# Approximate values from a learned model for real and hypothetical materials

[ML-r2SCAN with HSE06 band edges] VB2/Ga2AsP (001) interface (remark: this method failed a lab check): Ec − EF at the interface = 1.00 eV